# Values estimated by a neural network for materials that may not exist (not simulated directly)

ML-r²SCAN run on boron phosphide (110)–YIn3 interface finished: interfacial energy per unit area (γ_int) = 1.22 J/m2
ML-r²SCAN run on monoclinic Ba3Rh4Zr2 (C2/m, no. 12) finished: modulus of elasticity in shear = 15.7 GPa
ML-GGA-PBEsol run on triclinic AgLi5Zn6V5SbO24 (P1, no. 1) finished: compression modulus = 65 GPa
ML-r2SCAN+U+rVV10 run on triclinic NiCrO3(SeO3) (P-1, no. 2), (001) slab finished: ionization energy = 7.34 eV
ML-r2SCAN+rVV10 run on monoclinic Zn3Ga2Te6 (C2, no. 5) finished: effective mass of electrons = 0.274 m_e
ML-r2SCAN with HSE06 band edges run on H-terminated diamond(111)–calcium digermanide interface (remark: this method failed a lab check) finished: electron Schottky barrier = 4.04 eV
ML-r2SCAN+rVV10 run on monoclinic RbAlTe2 (C2/c, no. 15) finished: predicted energy gap = 2.53 eV
an ML model of a dielectric-dependent hybrid + spin-orbit coupling run on β-Al0.75In0.5Ga0.75O3/β-Al0.25In0.25Ga1.5O3 on β-Ga2O3(010) (remark: this method failed a lab check) finished: conduction band discontinuity ΔE_c (positive if higher in β-Al0.25In0.25Ga1.5O3) = 0.03 eV
ML-r²SCAN run on orthorhombic ZnFeF7 (Imma, no. 74) (remark: without LO-TO splitting) finished: top zone-centre optical mode = 712 1/cm
ML-r²SCAN run on tetragonal Zr4NiSn (P4/mcc, no. 124), point defect V_Ni[0], Ni-rich finished: E_f = 1.83 eV
ML-r2SCAN with HSE06 band edges run on rhombohedral Sc3InS6 (R3, no. 146), point defect Zr_In (remark: further charges may be stable) finished: E(+/0) - E_VBM = 2.16 eV
ML-r²SCAN run on Co-Zr-B metallic glass (32 at.% Zr and 7 at.% B, balance Co) (remark: a learned potential made the glass) finished: energy of formation ΔE_f = -0.10 eV/atom
ML-r2SCAN+rVV10 run on monolayer zirconium triselenide/cobalt disilicide (110) finished: energy per unit area to separate the interface into unrelaxed slabs = 1.29 J/m2
ML-GGA-PBEsol run on Sr2Ca3Al3Ge7 (P63/mmc) finished: ρ(300 K) = 77 μΩ cm
ML-r2SCAN+rVV10 with HSE06 band edges run on Au(001) on CaCO3(10−14) (calcite structure) finished: electron Schottky barrier = 4.36 eV
an ML model of the study of adsorption in HSE06 (starting from r2SCAN's structures) run on triclinic BaVSe4(011) (P-1, no. 2) finished: ΔE_ads(H2O) at the HSE06 level = -0.44 eV